Crystal  Symmetry  Theory  Estimated E_g^dir [eV]
K3GdI6  Cmcm  ML-hybrid DFT (HSE06)  4.01
Fr2KLuI6  Fm-3m  ML-hybrid DFT (HSE06)  4.62
Sr8Ca7MgH16O16F16  P3m1  ML-hybrid DFT (HSE06)  6.32
CdB14H23I2N6  P42/nmc  ML-r2SCAN+rVV10  2.85
Fe2GeB2O8  P21/c  ML-hybrid DFT (HSE06)  3.70
LiScHf2Se6  P-31m  ML-hybrid DFT (HSE06)  2.35
GeTcS4  P21/c  ML-hybrid DFT (HSE06)  1.80
Na2Br3  C2/m  ML-hybrid DFT (HSE06)  2.87
ZrTiFe2As2O12  Cmcm  ML-r2SCAN+rVV10  1.66
SrMgP3O2N5  P21/c  ML-hybrid DFT (HSE06)  5.74
BaGeSe2  C2/c  ML-hybrid DFT (HSE06)  2.34
AlGa2As3  Imm2  ML-hybrid DFT (HSE06)  1.76
Cs2LiAlSb2  Ibam  ML-r2SCAN+rVV10  1.42
Sr3Y2O6  I4/mmm  ML-DFT (r2SCAN)  3.31
Na2Tl4GeCl8  Pnnm  ML-r2SCAN+rVV10  2.59
K8V4BrCl15  P4/mnc  ML-hybrid DFT (HSE06)  4.00